ML-r2SCAN+rVV10 gives Sb2AsP6 (P3m1) a mean interband ε2 from 800 to 2500 nm of 13. ML-r²SCAN gives RhFeSn (I4/mmm) a mean interband ε2 from 800 to 2500 nm of 30. ML-r²SCAN gives monoclinic Ba3Rh2Al4 (C2/m, #12) a mean interband ε2 from 800 to 2500 nm of 30. ML-r²SCAN gives cubic manganese gallium nitride (Pm-3m, #221) a mean interband ε2 from 800 to 2500 nm of 28. ML-r²SCAN predicts that monoclinic Ba4PdNi2 (C2/m, #12) has a mean interband ε2 from 800 to 2500 nm of 23. ML-r²SCAN gives monoclinic SrIn2Sn (P2_1/m, #11) a mean interband ε2 from 800 to 2500 nm of 30. ML-r²SCAN predicts that SnNiGe (P63/mmc) has a mean interband ε2 from 800 to 2500 nm of 38. ML-r²SCAN gives tetragonal Mn9AlSb2 (P4/mmm, #123) a mean interband ε2 from 800 to 2500 nm of 34. ML-r²SCAN gives trigonal Ti7Ga2Cu3Re3Ni6 (P3m1, #156) a mean interband ε2 from 800 to 2500 nm of 38. ML-r²SCAN gives hexagonal Fe3NiGe2 (P-6m2, #187) a mean interband ε2 from 800 to 2500 nm of 34. ML-r²SCAN predicts that Sc2CaTi (P4/mmm) has a mean interband ε2 from 800 to 2500 nm of 37. ML-r²SCAN predicts that tetragonal In2Ga8Co (P4/mmm, #123) has a mean interband ε2 from 800 to 2500 nm of 83. ML-r²SCAN predicts that V3MoMn2 (P4/mmm) has a mean interband ε2 from 800 to 2500 nm of 47. ML-r²SCAN gives hexagonal Er3AuAl3Ge2 (P-62m, #189) a mean interband ε2 from 800 to 2500 nm of 25. ML-r²SCAN predicts that orthorhombic Sc5TiAs2 (Pmm2, #25) has a mean interband ε2 from 800 to 2500 nm of 29. ML-r²SCAN predicts that AlVPtAu9 (P63/mmc) has a mean interband ε2 from 800 to 2500 nm of 50. ML-r2SCAN+rVV10 gives hexagonal Gd2Ni2Cl (P6_3/mmc, #194) a mean interband ε2 from 800 to 2500 nm of 22. ML-r²SCAN gives monoclinic Rh8SnTe2 (C2/m, #12) a mean interband ε2 from 800 to 2500 nm of 56. ML-r²SCAN gives cubic RhIrCr2 (Fm-3m, #225) a mean interband ε2 from 800 to 2500 nm of 58. ML-r²SCAN predicts that CaMgCo4Ge4 (P4/mmm) has a mean interband ε2 from 800 to 2500 nm of 28. ML-r²SCAN gives tetragonal ErRh2Ga2 (I4/mmm, #139) a mean interband ε2 from 800 to 2500 nm of 27. ML-r²SCAN predicts that triclinic Co2PdAl8 (P-1, #2) has a mean interband ε2 from 800 to 2500 nm of 34. ML-r²SCAN predicts that Y5RuIr4 (P4/mmm) has a mean interband ε2 from 800 to 2500 nm of 48. ML-r²SCAN predicts that Sr8OGd2 (C2/m) has a mean interband ε2 from 800 to 2500 nm of 27. ML-r²SCAN gives Zr6PdAl2 (P-62m) a mean interband ε2 from 800 to 2500 nm of 29. ML-r²SCAN gives tetragonal MnIn14Yb (P4/mmm, #123) a mean interband ε2 from 800 to 2500 nm of 84. ML-r²SCAN predicts that hexagonal Al3Ti2Sn3 (P6_3/mcm, #193) has a mean interband ε2 from 800 to 2500 nm of 43. ML-r²SCAN gives Tm4C2SbTe (P21/c) a mean interband ε2 from 800 to 2500 nm of 12. ML-r²SCAN predicts that Ni7Ag2IrPd6 (R-3) has a mean interband ε2 from 800 to 2500 nm of 55. ML-r²SCAN gives monoclinic CaYAu (C2/m, #12) a mean interband ε2 from 800 to 2500 nm of 33. ML-r²SCAN gives NpMn2F2 (I4/mmm) a mean interband ε2 from 800 to 2500 nm of 13. ML-r²SCAN predicts that Mg2AlIn (P4/mmm) has a mean interband ε2 from 800 to 2500 nm of 24.